# Output of a DFT surrogate for real and hypothetical materials

Compound; Space group; System; Method; Energy to exchange two nearby atoms [eV]
RbZnBP2O8; #2; rubidium–boron anti-site defect pair, charge: 0; ML-DFT-r2SCAN; 5.10